Rough figures, taken from calculations and perturbed at random.

The lowest energy found relative to the nearest pair (charge +2, 3.61 Å apart) obtained with approximate r2SCAN for the As_Si–P_C center in 4H-silicon carbide (P6_3mc) (remark: As_Si–P_C(+2) can rearrange into a lower defect) is -0.14 eV.
The approximate r2SCAN result for the transition level above valence band (0/-1) of the B_Ga–Li_Ga center in gallium(III) nitride is 0.14 eV.
Method: approximate r2SCAN; property: activation energy of diffusion; structure: the Co–vacancy pair moving on the Rh sublattice in metallic rhodium; value: about 3.98 eV.
Our approximate r2SCAN+rVV10 with HSE06 band edges estimate of the hole barrier from the lower sheet into the upper for GaGeTe on InSe (remark: this method failed a lab check: barrier for holes) is about -1.3 eV.
Q: What is the approximate r2SCAN transition level above valence band (+3/+2) for Ge on Si's site next to Si on N's site in β-Si3N4 (P63/m) (remark: Ge_Si–Si_N can rearrange into a lower defect)? A: about 0.35 eV.
The table lists the approximate r2SCAN+rVV10 with HSE06 band edges electron barrier for cubic NbN(100)/rhombohedral Al2O3(01-12) (remark: this method failed a lab check: a barrier's change between two metals on one substrate) as about 3.85 eV.
Approximate r2SCAN predicts the binding energy (positive if they attract) (Ge_Si(0) + Sc_Si(0) → Ge_Si–Sc_Si(0)) for Ge on Si's site next to Sc on Si's site in 4H-SiC (P63mc) to be 0.0 eV.
This section concerns C substituting for Sb at the InAs/GaSb(001) heterointerface (incorporated dose: 1.33x10^14 at/cm2), whose segregation energy (from the interior of GaSb) in approximate HSE06 is about -0.08 eV.
